compound	space group	theory	predicted bandgap [eV]
Ce<sub>4</sub>Sn<sub>3</sub>GeBi<sub>3</sub>Mo	Pm-3	ML-r²SCAN	0.00